Estimated by a model fitted to DFT

ML-r²SCAN+rVV10 gives P4/nmm AgLaOS(001) on Pnma AlO2H(100) a work of separation of 0.62 J/m². ML-r²SCAN+rVV10 gives Pm-3m PdCu3(110) on Pm-3m TbHg(110) a work of separation of 3.18 J/m². ML-r²SCAN+rVV10 gives F-43m ZnSe(110) on Cmcm InI(111) a work of separation of 0.49 J/m². ML-r²SCAN+rVV10 gives an AlSb(110)/Li3NbO4(110) junction a work of separation of 0.67 J/m².